Crystal	Symmetry	System	Theory	Vacuum work function [eV]
GaPd3 intermetallic	Pm-3m	(211) face	ML-DFT (r2SCAN)	4.7
SrPdPt2 intermetallic	R-3m	(01-15) face	ML-DFT (r2SCAN)	3.6
SmTiGe	I4/mmm	(001) surface	ML-DFT (r2SCAN)	2.7
Y2Zn2Ba3 intermetallic	C2/m	(010) face	ML-DFT (r2SCAN)	2.5
Th2Ta	I4/mcm	(103) surface	ML-DFT (r2SCAN)	3.3
Ta5Fe4P4	I4/m	(001) surface	ML-DFT (r2SCAN)	4.1
As1 C1 Th2	R-3m	(0001) face	ML-DFT (r2SCAN)	4.5
Sc2Ta9Nb3Ge2	P21	(110) surface	ML-DFT (r2SCAN)	3.7